Machine-learning estimates, not calculations

## β′-TaRu(101)/cubic RbCl(100) interface
surrogate r2SCAN+rVV10 results
remark: this method failed a lab check: work of separation
work of separation (WoS): 0.66 J/m^2

## hexagonal Pm(0001)/cubic TiRu(111) interface
surrogate r2SCAN+rVV10 results
work of separation (WoS): 3.58 J/m^2